# Output of a DFT surrogate for possibly hypothetical materials (not calculations)

ML-r2SCAN+rVV10 run on bilayer ThNBr (remark: this method failed a lab check) finished: W_sep = 0.37 J/m2
ML-r2SCAN run on crystalline Nb3YN4 on a ZrO2 substrate (remark: a learned potential made the glass) finished: ideal work of separation with unrelaxed surfaces = 2.3 J/m2
ML-r2SCAN+rVV10 on a learned potential's paths run on U3LiBr4Cl4 (R-3m, #166), Li diffusing interstitially, path: the easiest finished: migration barrier = 0.5 eV
ML-r2SCAN+rVV10 with HSE06 band edges run on Ta(110) deposited on β-YF3-structured YF3(010) finished: n-type SBH = 3.4 eV
ML-r2SCAN+rVV10 run on a-Si0.39N0.39B0.22 (mass density 2.763 g cm⁻³) (remark: a learned potential made the glass) finished: Young's modulus (Y) = 212 GPa
ML-PBEsol run on TiC (Fm-3m), (210) surface finished: vacuum work function = 4.4 eV
ML-r2SCAN run on Mo3GaIn3Al2O18 (P-62m, #189) finished: ε(0) = 10
ML-PBEsol run on In2ScMgY6Ge2(010) slab (Pbam, #55) finished: vacuum work function = 3.4 eV